Estimated by a model fitted to DFT

1. hexagonal NiAs(10-11) deposited on fcc Pt(100): surrogate r2SCAN+rVV10 ideal work of separation 3.45 J m-2
2. P-4m2 Ga2AsP(112) [zincblende (110)] on P21/c XeF4(10-2): surrogate r2SCAN+rVV10 ideal work of separation 1.92 J m-2
3. Ir(001)–MoO2(010) interface: surrogate r2SCAN+rVV10 (remark: this method has passed no lab check, and failed one on pairs that react) ideal work of separation 2.39 J m-2
4. bcc Cs(100) deposited on C15 LuIr2(100): surrogate r2SCAN+rVV10 ideal work of separation 1.33 J m-2
5. α-BiNbO4(110) deposited on monoclinic LaNbO4(110): surrogate r2SCAN+rVV10 ideal work of separation 1.14 J m-2
6. hexagonal Mn5Ge3(10-10) deposited on cubic PdCu3(110): surrogate r2SCAN+rVV10 ideal work of separation 2.88 J m-2
7. MoSi2-type TaNi2(001) deposited on rhombohedral Ti5Al2C3(0001): surrogate r2SCAN+rVV10 ideal work of separation 4.83 J m-2
8. P4/mcc NbTe4(110) on Pm-3m ScPd3(110): surrogate r2SCAN+rVV10 ideal work of separation 2.1 J m-2
9. Pm-3m VTc(111) on Pm-3m LuPd(110): surrogate r2SCAN+rVV10 ideal work of separation 3.31 J m-2
10. Fm-3m NiSi2(111) on Fm-3m Co2FeSi(111): surrogate r2SCAN+rVV10 ideal work of separation 4.68 J m-2
11. α-MoB(001) deposited on tetragonal Cu2CdSnS4(001): surrogate r2SCAN+rVV10 (remark: this method failed a lab check: work of separation) ideal work of separation 1.02 J m-2
12. Fm-3m CaSe(100) on P63/mmc K3As(0001): surrogate r2SCAN+rVV10 ideal work of separation 0.3 J m-2
13. hexagonal Ti(10-10) deposited on fcc Au(111): surrogate r2SCAN+rVV10 ideal work of separation 4.08 J m-2
14. Pm-3m YPt3(110) on P42/mnm RuO2(100): surrogate r2SCAN+rVV10 ideal work of separation 2.51 J m-2
15. monoclinic TaS3(10-1) deposited on orthorhombic TiSi(110): surrogate r2SCAN+rVV10 ideal work of separation 0.94 J m-2
16. P-6m2 MoP(0001) on P63/mcm Y5Ge3(0001): surrogate r2SCAN+rVV10 ideal work of separation 3.49 J m-2
17. bcc W(100) deposited on cubic CaTe(100): surrogate r2SCAN+rVV10 (remark: this method failed a lab check: work of separation) ideal work of separation 1.78 J m-2
18. stannite Cu2CdGeTe4(001) deposited on antifluorite Na2Te(111): surrogate r2SCAN+rVV10 ideal work of separation 0.42 J m-2
19. hexagonal Zr3Al3C5(0001) deposited on bcc Na(110): surrogate r2SCAN+rVV10 ideal work of separation 1.43 J m-2
20. hexagonal ZrB2(10-11) deposited on cubic Xe(110): surrogate r2SCAN+rVV10 (remark: this method failed a lab check: work of separation) ideal work of separation 0.31 J m-2
21. rhombohedral GeSb2Te4(0001) deposited on β-ThCl4(100): surrogate r2SCAN+rVV10 ideal work of separation 0.15 J m-2
22. anti-ThCr2Si2-type Gd2BiO2(103) deposited on trigonal Te(10-10): surrogate r2SCAN+rVV10 (remark: this method failed a lab check: work of separation) ideal work of separation 0.71 J m-2
23. Ta(110)–α-silicon nitride-type Si3N4(10−10) interface: surrogate r2SCAN+rVV10 (remark: this method failed its lab check) ideal work of separation 3.42 J m-2
24. D0a TaNi3(010) deposited on tetragonal Ir3Si(101): surrogate r2SCAN+rVV10 ideal work of separation 5.32 J m-2